ZrAuInGa (Pmmm)
functional: ML-r2SCAN
energy of formation: -0.49 eV/atom